Estimates, from a fitted model

For each compound: ML-estimated formation energy [eV/atom]; ML-estimated compression modulus [GPa]
FeAg2GeS4 | -0.42 62
K4DyIn3S8 (potassium dysprosium indium sulfide) | -1.37 31.4
LiTcO4 | -1.70 28.4
intermetallic Y5Ni24 | -0.34 149
Li2N2 (lithium nitride) | -0.33 47.1
intermetallic YbNi13 | -0.12 175
intermetallic SrMn2 | 0.09 45.3
MoV2O6 (molybdenum vanadium oxide) | -2.34 198
Rb2Hg3S4 | -0.69 25.7
Rb2Ge2S5 | -0.91 15.9
intermetallic TaMo2 | -0.10 256
S7Zn4 | -0.64 84
NaH2BrO | -1.36 20.8
Sr0.3Eu0.7Ge2 (strontium europium germanide) | -0.61 52
YbNO4 | -1.76 76
TiPbSe3 | -0.92 34.9
intermetallic Sr5Ga3 | -0.37 25.5
VSe0.2S0.843 | -1.11 110
intermetallic GdAl3 | -0.45 73
C3O8 | -0.36 7.4
In6Si5 | 0.06 61
Cs2HoNa3Cu2Cl12 | -1.86 19.2
Na4Sr6Mn4Ga6O21 | -2.44 85
SrAs2O6 | -2.05 114